In on the Si site (In_Si) in RuSi (P213) was studied in ML-HSE06 (remark: further charges may be stable), where its (-/0) charge transition level above the VBM equals 0.00 eV.

Nb on the Mn site (Nb_Mn) in MnCaSe2 (P-4m2) was studied in ML-r²SCAN+rVV10 with HSE06 band edges (remark: further charges may be stable), where its (-/0) charge transition level above the VBM equals 2.81 eV.

Within ML-r²SCAN with HSE06 band edges, a Si self-interstitial (Si_i) in MgSiN2 (Pna21) (remark: further charges may be stable) is found to have a (-/0) charge transition level above the VBM of 3.83 eV.

Sb on the O site (Sb_O) in La3SbO3 (C2/m) was studied in ML-HSE06 (remark: further charges may be stable), where its (-/0) charge transition level above the VBM equals 0.02 eV.